ML estimates for possibly hypothetical materials (not first-principles results)

1. monoclinic Sc3MoO7 [C2]: ML-r²SCAN+U hole effective mass 6.8 m₀
2. Ga8SbP7 [F-43m]: ML-r²SCAN average electron effective mass 0.268 m₀
3. amorphous SiO2/HfO2 gate stack with 75% P–25% Nd oxide dipole layer: ML-r²SCAN (remark: a learned potential made the glass; this method failed a lab check; the HfO2 is largely crystalline) threshold voltage shift ΔV_th -0.495 V
4. InSnSb [P3m1]: ML-r²SCAN+rVV10 ħω_p 6.78 eV
5. junction between β-Al1.5In0.25Ga0.25O3 and β-Al0.5In0.25Ga1.25O3, (001) orientation, at the in-plane lattice constant of β-Ga2O3: an ML model of a dielectric-dependent hybrid + spin-orbit coupling (remark: this method failed a lab check) E_v(first layer) - E_v(second layer) -0.35 eV
6. Nd2Mg2Al5Zn4 [I41/amd], (112) surface: ML-RPBE RPBE ΔE_ads(*H) -0.29 eV
7. amorphous Sn46Ga28W26 oxide: ML-r²SCAN (remark: a learned potential made the glass) DC dielectric constant 12.5
8. O2CuCd [P63/mmc], (0001) surface: ML-r²SCAN+rVV10 work function 5.07 eV
9. triclinic Sb14H17BrCl2N2S [P-1]: ML-r²SCAN+rVV10 hole effective mass 1.78 m₀
10. Al3Pt deposited on hafnium silicate: ML-r²SCAN (remark: a learned potential made the glass; this method failed a lab check) Φ_m,eff 3.95 eV
11. rhombohedral Sr21La7Eu3Y [R-3m]: ML-r²SCAN ħω_p 1.07 eV
12. triclinic Sr2Zn7F18 [P-1]: ML-r²SCAN predicted band gap 4.79 eV
13. crystalline Sc3Zr deposited on hafnium silicate: ML-r²SCAN (remark: a learned potential made the glass; this method failed a lab check) Φ_m,eff 3.70 eV
14. orthorhombic NdNi4OsO8 [Imm2]: ML-HSE06 (remark: 4f levels left out) predicted band gap 1.80 eV
15. film of lanthanum monosilicide on cadmium telluride (110): ML-r²SCAN interfacial energy γ -0.75 J/m2
16. orthorhombic Cr2Co [C2221]: ML-r²SCAN shear modulus of elasticity 96 GPa